orthorhombic vanadium monoboride (001) grown on hexagonal cadmium selenide (10-10) by ML-r2SCAN+rVV10 (remark: this method failed a lab check) => work of separation 1.63 J/m²
foordite tin niobate (100) grown on orthorhombic scandium(III) telluride (001) by ML-r2SCAN+rVV10 (remark: this method failed a lab check) => work of separation 0.47 J/m²
cubic titanium nitride (100) grown on tetragonal calcium peroxide (001) by ML-r2SCAN+rVV10 (remark: this method failed a lab check) => work of separation 3.40 J/m²
tetragonal zinc phosphide (001) grown on bcc molybdenum (110), fit 3 by ML-r2SCAN+rVV10 (remark: this method failed a lab check) => work of separation 2.79 J/m²
orthorhombic zinc germanium nitride (010) grown on cubic boron arsenide (110) by ML-r2SCAN+rVV10 (remark: this method failed a lab check) => work of separation 1.97 J/m²
tetragonal strontium hydride chloride (001) grown on cubic copper(I) iodide (100) by ML-r2SCAN+rVV10 (remark: this method failed a lab check) => work of separation 0.24 J/m²
fcc silver (100) grown on orthorhombic TiP<sub>2</sub>S<sub>6</sub> (100) by ML-r2SCAN+rVV10 (remark: this method failed a lab check) => work of separation 0.68 J/m²
orthorhombic nickel monosilicide (001) grown on tetragonal Hf<sub>3</sub>Ge (100) by ML-r2SCAN+rVV10 (remark: this method failed a lab check) => work of separation 4.10 J/m²
tetragonal titanium trialuminide (001) grown on fcc platinum (100) by ML-r2SCAN+rVV10 (remark: this method failed a lab check) => work of separation 6.28 J/m²
trigonal barium zincate (01-12) grown on rhombohedral RbLuS<sub>2</sub> (10-11) by ML-r2SCAN+rVV10 (remark: this method failed a lab check) => work of separation 1.06 J/m²
monoclinic Bi<sub>2</sub>In<sub>4</sub>S<sub>9</sub> (101) grown on cubic gallium arsenide (110), fit 2 by ML-r2SCAN+rVV10 (remark: this method failed a lab check) => work of separation 0.52 J/m²
orthorhombic thorium disulfide (100) grown on tetragonal MgAs<sub>4</sub> (100) by ML-r2SCAN+rVV10 (remark: this method failed a lab check) => work of separation 0.56 J/m²